Estimates, from a fitted model

Columns: ML-estimated electron effective mass [free electron masses]; ML-estimated band gap [eV]; ML-estimated low-frequency dielectric constant; ML-estimated bulk modulus [GPa]; ML-estimated enthalpy of formation ΔH_f [eV/atom]
TbKO2 0.65 5.42 12.4 85 -3.04
CsAuCl4 (P21/c) 5.8 2.40 5.1 12.1 -1.09
Pb0.74Sn0.26O 0.406 1.79 19.8 25.0 -1.27
CaTa1.6Nb2.4O11 2.43 3.75 41.1 152 -3.08
Zn0.87Cd0.13Se 0.137 2.47 9.2 62 -0.84
Ba2GaSbO6 0.229 2.98 17.3 169 -2.55
GaFeCu2Te5 1.65 0.42 14.2 39.1 -0.23
tetragonal CeLiSe2 (I-42d) 5.2 2.20 14.5 49.5 -1.97